The (20-21) surface of SmLa2Al3 (space group P6/mmm) was studied in ML-r2SCAN, where its surface energy γ equals 1.06 J m⁻².